Predictions of a model fitted to DFT for possibly hypothetical materials (not first-principles results):

ML-r2SCAN+U+rVV10 predicts that CoF2O6Te2 in P-3 has a me* of 0.51 m0.

ML-r2SCAN+rVV10 gives C6H6OsNaO3Se in P21/c a me* of 7.8 m0.

ML-r2SCAN predicts that MgZnSn2O6 in C2/c has a me* of 0.29 m0.

ML-HSE06 with spin-orbit coupling where it matters, over all directions predicts that barium calcium tungsten oxide in I-4 has a me* of 0.92 m0.

ML-r2SCAN gives K3RbRe4F32 in P1 a me* of 33 m0.

ML-r2SCAN+rVV10 predicts that Br12CaCd2Mg2Pb in P21 has a me* of 0.94 m0.

ML-r2SCAN+U+rVV10 gives bismuthyl fluoride in Pmmn a me* of 0.46 m0.

ML-r2SCAN+rVV10 predicts that ordered SnTe0.5Se0.5 in P-1 has a me* of 0.215 m0.

ML-r2SCAN gives C10H17O2PS in C2 a me* of 4.3 m0.

ML-r2SCAN+rVV10 predicts that KFeC6O6N3·4H2O in P2/c has a me* of 3.4 m0.

ML-r2SCAN predicts that NaMg3YMo5O20 in P-1 has a me* of 13.5 m0.

ML-r2SCAN+rVV10 predicts that Ca10AlGa3Sb12 in C2/m has a me* of 0.41 m0.